Neural-network predictions

amorphous Hf0.6La0.4O1.54N0.17 on InGaAs2
functional: ML-r2SCAN with hybrid band edges
remark: a learned potential made the glass; this method failed a lab check
electron barrier: 2.7 eV

Hf1 La1 O6 Sb1 in Pna2_1
functional: ML-r2SCAN+rVV10
bulk modulus: 168 GPa

Ni3 Sb1 Sc8 Si1 in R3m, (10-14) surface
functional: an ML model of the study of adsorption in HSE06+D4 (starting from r2SCAN+rVV10's structures)
adsorption energy of CO by HSE06+D4: -3.2 eV

Rb2NiAlO4 in I-4
functional: ML-r2SCAN+U
estimated band gap: 1.4 eV

Ca7P4PtO19 in P-3m1
functional: ML-r²SCAN
mean linear thermal expansion at 300 K: 12 ppm/K

Al5 Nb1 P6 in C2/m, (10-1) surface
functional: ML-r²SCAN
surface energy: 0.6 J/m²

Cd3 Pd1 Y2 in Pmm2
functional: ML-r²SCAN
plasma frequency: 4.4 eV

a-Al29.9Y10.7La2.1O43.5N13.7
functional: ML-r2SCAN+rVV10
remark: a learned potential made the glass
formation energy: -2.9 eV/atom

YGa0.25Sc0.75O3/SrTiO3 on NaSbO3(001)
functional: an ML model of a dielectric-dependent hybrid+SOC
remark: this method failed a lab check
electron barrier from the first layer into the second: -3.0 eV

Ni with Rh in solid solution (500 K)
functional: ML-r²SCAN
free energy of segregation to grain boundaries: -0.3 eV

TiSn7O16 in C2, (22-1) surface
functional: ML-r²SCAN
ionization energy: 7.5 eV

bilayer NaTlCl4O12
functional: ML-r2SCAN+rVV10
remark: this method failed a lab check
work of separation: 0.28 J/m²